At the ML-r2SCAN with HSE06 band edges level, a Nb₃In contact on α-Ga₂O₃(112̄0) (remark: this method failed a lab check) shows an n-SBH of 0.43 eV. According to ML-r2SCAN with HSE06 band edges, a Zr₅Ge₃ contact on Ga₂AsP(110) (remark: this method failed a lab check) has an n-SBH of 0.92 eV. According to ML-r2SCAN with HSE06 band edges, a NbIr contact on CdSe(101̄0) (remark: this method failed a lab check) has an n-SBH of -0.16 eV. According to ML-r2SCAN with HSE06 band edges, a TaIr contact on Ge(001) (remark: this method failed a lab check) has an n-SBH of 0.53 eV. According to ML-r2SCAN with HSE06 band edges, a W₂B contact on O-terminated diamond(001) (remark: this method failed a lab check) has an n-SBH of 3.02 eV. According to ML-r2SCAN with HSE06 band edges, a HfOs contact on AlGaN₂(0001̄) (remark: this method failed a lab check) has an n-SBH of 1.90 eV. According to ML-r2SCAN with HSE06 band edges, a CuGa₂ contact on Si(111), with Pt segregation (remark: this method failed a lab check) has an n-SBH of 0.64 eV. According to ML-r2SCAN with HSE06 band edges, an AuAl₂ contact on AlN(101̄0) (remark: this method failed a lab check) has an n-SBH of 2.61 eV. At the ML-r2SCAN with HSE06 band edges level, VAu2 on 6H-SiC(0001) (remark: this method failed a lab check) shows an n-SBH of 1.40 eV. At the ML-r2SCAN with HSE06 band edges level, a ScSn₂ contact on Si(111), with Pt segregation (remark: this method failed a lab check) shows an n-SBH of 0.30 eV. At the ML-r2SCAN with HSE06 band edges level, a LaOs₂ contact on AlAs(001) (remark: this method failed a lab check) shows an n-SBH of 0.52 eV. According to ML-r2SCAN with HSE06 band edges, a LaGa₂ contact on In₂AsP(001) (remark: this method failed a lab check) has an n-SBH of -0.32 eV.